# Output of a DFT surrogate for known or invented materials

| Compound | Symmetry | System | Method | Remark | Result |
|---|---|---|---|---|---|
| amorphous Zr61Si39 oxynitride with 50% N | - | - | ML-r²SCAN+rVV10 | a learned potential made the glass | density 4.6 g/cm³ |
| RhBa4P | C2/m, #12 | (111) face | ML-RPBE | - | adsorption energy of H by RPBE -0.5 eV |
| PdSi on H-terminated diamond (001) | - | - | ML-r²SCAN with HSE06 band edges | this method failed a lab check | electron barrier 4.9 eV |
| two-layer IrS2 slab | - | - | ML-r²SCAN+rVV10 | this method failed a lab check | work of separation 0.56 J/m² |